Calculated results with some random noise added

We ran approximate r2SCAN on the +2 state of Ca(i) in TiO2 (space group P42/mnm) (rutile) (remark: The test that the top is a first-order saddle didn't settle) and found that its kinetic barrier to long-range diffusion (along [0 0 1]) is 1.37 eV. We ran approximate HSE06 on the Al_C substitutional defect adjacent to the Ge_C substitutional defect in diamond and found that its thermodynamic charge transition level (0/-1) from the valence band is 3.17 eV. When the 1NN complex of a single Te atom replacing Sb with a vacant Sb site in zinc-blende GaSb is calculated with approximate HSE06 (remark: Te_Sb–v_Sb can rearrange into a lower defect; v_Sb(-1) can rearrange into a lower defect; v_Sb can rearrange into a lower defect), the reaction energy gain for Te_Sb(+1) + v_Sb(-1) + 2 e⁻ → Te_Sb–v_Sb(-2) is 0.77 eV. We ran approximate HSE06 on the La_Ca-Y_Ca complex in fluorite CaF2 and found that its +2/+1 charge-state transition energy above the VBM is 7.77 eV.